## LiCu16Ni3Sn60 (P4/mmm)
ML-r²SCAN results
average interband contribution to Im(ε) in the 800–2500 nm range: 78.5

## Sr3MnSn2O9 (P-3m1, trigonal)
ML-r2SCAN+U results
A^U: 0.0244

## Ca3MgIn2 (Cmmm, orthorhombic)
ML-r²SCAN results
hyperbolic spectral bandwidth Δ(ħω): 0.000 eV

## Li3Ga5 (P-1, triclinic)
ML-r²SCAN results
elastic constant C11: 96 GPa